The numbers that follow are not calculations or measurements: all are machine-learned estimates of what the specified method would give. Some random noise has been added.

Next is a pair of adjacent defects in 4H-SiC comprising the Pd interstitial and S occupying one C site, where estimated HSE06 puts the binding energy (drop in energy from two distant neutral defects to one neutral pair) at about 1.3 eV.
For reference, the estimated HSE06 binding energy (energy released when two neutral defects form a neutral pair) for the defect formed when an empty O lattice site captures an interstitial Ta atom in β-Ga2O3 is about 1.3 eV.
The short answer is that the estimated HSE06 neutral complex binding energy for the defect formed when an empty O lattice site captures an extra vanadium atom between lattice sites in cuprite Cu2O is 0.4 eV.
Using estimated HSE06, we find that the pairwise binding energy for an adsorbed Ru atom directly beside an added Fe atom on top of the layer in monolayer MoS2 (remark: all defects neutral) is 2.7 eV.
In the case of the Zn_i defect and vanadium substituting for Ca on neighbouring sites in CaF2 (Fm-3m) (remark: all defects neutral), the pair binding energy from estimated HSE06 is 1.2 eV.
[estimated HSE06] The binding energy (cost of moving the two defects far apart, all species neutral) for the Pt interstitial in the first coordination shell of P at a site normally held by O in Sc2O3 is 4.33 eV.
System: Li substituting for La immediately neighbouring the Ta_i defect in rhombohedral LaAlO3; functional: estimated HSE06; pairing energy (isolated neutral defects minus neutral pair, positive if bound): about 8.99 eV.
The estimated HSE06 functional places the defect binding energy (pair and separate parts all uncharged, positive means bound) for the V_O defect next to Br occupying one O site in SnO at about 0.9 eV.
This section concerns one Ru atom in an interstitial position with a single Nb interstitial as its nearest neighbour in θ-Al2O3, whose neutral-pair binding energy in estimated HSE06 is 2.8 eV.
In the estimated HSE06 description of a pair of adjacent defects in diamond comprising the Co_i defect and Hf at a site normally held by C, the neutral-pair binding energy is 2.30 eV.
The pair binding energy (neutral charge states, negative if unbound) for Co substituting for In and a single Te atom replacing P side by side in zinc-blende InP, according to estimated HSE06, is 0.5 eV.
